Machine-learning estimates for possibly hypothetical materials:

We ran ML-r2SCAN on amorphous Nb43Ge31Ti26 oxide (remark: a learned potential made the glass) and found that its static dielectric constant is 16.1.
When the (001) surface of MgTi8 in Cmcm is calculated with ML-PBEsol, the surface energy is 1.82 J/m².
When amorphous Si0.96Ti0.04O0.301N1.133 is calculated with ML-r2SCAN with HSE06's shift (remark: a learned potential made the glass; this method failed a lab check), the predicted Tauc gap is 3.62 eV.
When an isolated Rh solute atom in Ca in Im-3m, cubic is calculated with ML-r2SCAN, the heat of solution from its element is -0.28 eV.
When amorphous Te77Fe23 oxide is calculated with ML-r2SCAN+rVV10 (remark: a learned potential made the glass), the density is 5.43 g/cm³.
We ran ML-r2SCAN on AcHf6Zr3As3N17 in R3 and found that its plasma frequency is 1.36 eV.
When the (011) surface of Ag5MgS4 in Immm is calculated with ML-r2SCAN+D4, the surface energy is 0.42 J/m².
When In0.5625Ga0.4375As/Al0.6875Ga0.3125Sb on InAs(110) is calculated with ML-HSE06 + spin-orbit coupling (remark: this method failed a lab check), the electron barrier from the first layer into the second is 1.37 eV.
We ran ML-HSE06 on amorphous As56Sb6S25Te13 (remark: a learned potential made the glass) and found that its predicted gap without tail states is 1.77 eV.
We ran ML-r2SCAN on the (210) surface of Gd18MgGeMo3O39 in P-4m2 and found that its ionization potential is 5.45 eV.
We ran ML-r2SCAN on Fe3GaO6 in Ia-3 and found that its static permittivity is 18.9.
When the (10-14) surface of CaCu5 in R32 is calculated with ML-r2SCAN, the surface energy is 1.29 J/m².
We ran ML-r2SCAN+rVV10 on K(110) on TiSi2(010) (C54 structure) (remark: this method failed a lab check) and found that its work of separation is 0.91 J/m².
We ran ML-r2SCAN on the (01-12) facet of CaSi4C4 in R-3m, rhombohedral and found that its surface energy is 2.16 J/m².
We ran ML-HSE06 on amorphous Si14Se39S47 (remark: a learned potential made the glass) and found that its predicted gap without tail states is 2.82 eV.
We ran ML-r2SCAN on ZnSc2O4 in R3m, rhombohedral (calculated at 300 K) and found that its isotopically pure lattice thermal conductivity is 10.5 W/(m K).